Rb3AuBr6 (space group No. 71), (011) face, from the bulk band edges by ML-r²SCAN+rVV10 → ionization potential (IP) 6.14 eV
Sr6Al6Zn5Ru6 (space group No. 71) by ML-r2SCAN meta-GGA → shear modulus G 29.2 GPa
Li4Ca2MgSi2N6 (space group No. 12), Ag_Si defect by ML-DD-RSH-CAM (remark: further charges may be stable) → acceptor level (0/-1) above E_v 2.11 eV
a-In0.63Si0.21Sn0.16Ox by ML-r²SCAN+rVV10 (remark: a learned potential made the glass) → E 100 GPa
BaAcCrO4 (space group No. 107), neutral V_Ac defect, Ac-rich by ML-r2SCAN meta-GGA → formation energy E_f 9.16 eV
La2Mg14Al3Zn16 (space group No. 156) by ML-r2SCAN meta-GGA → estimated bandgap 0.00 eV
Cmcm TaB(010) on Fd-3m Si(100) by ML-r²SCAN+rVV10 with HSE06 band edges (remark: this method failed a lab check) → n-type Schottky barrier height 0.54 eV
Zn8CdB14H8O33 (space group No. 1) by ML-r²SCAN+rVV10 (remark: without LO-TO splitting) → highest phonon wavenumber at q = 0 (without LO–TO splitting) 3463 cm-1
VIn4Sn3S8 (space group No. 139), (001) face by ML-r2SCAN meta-GGA → workfunction 4.14 eV
titanium disilicide (010) [Cmcm] on top of Ga2AsP(100) [zincblende (110)] by ML-r²SCAN+rVV10 with HSE06 band edges (remark: this method failed a lab check) → n-type Schottky barrier height 1.17 eV
NpAsSe (space group No. 11), (101) face by ML-r2SCAN meta-GGA → workfunction 4.59 eV
MgScInS3 (space group Cmcm) by ML-r²SCAN+rVV10 → conduction-band effective mass 0.92 mₑ